Estimated by a model fitted to DFT

* Fm$\bar{3}$m Co$_2$FeAl (110) deposited on Pbam Bi$_2$Al$_4$O$_9$ (010): ML-predicted r2SCAN+rVV10 (remark: this method failed a lab check: work of separation) work of separation (WoS) 0.5 J m⁻²
* Fm$\bar{3}$m sodium bromide (110) deposited on C2/c Ba$_2$ZnO$_3$ (010): ML-predicted r2SCAN+rVV10 work of separation (WoS) 0.38 J m⁻²
* P6$_3$/mmc magnesium (10$\bar{1}$1) deposited on I4$_1$/amd yttrium disilicide (103): ML-predicted r2SCAN+rVV10 work of separation (WoS) 1.43 J m⁻²
* R3m molybdenum disulfide (0001) deposited on Pnma SrCaGe (001): ML-predicted r2SCAN+rVV10 work of separation (WoS) 0.74 J m⁻²